* In$_{0.4375}$Ga$_{0.5625}$As/Al$_{0.8125}$Ga$_{0.1875}$As$_{0.6875}$P$_{0.3125}$ heterostructure, pseudomorphic on GaAs(001): ML-HSE06 + spin-orbit coupling (remark: this method failed a lab check) valence band offset ΔE$_{v}$ (positive if lower in the second layer) 0.72 eV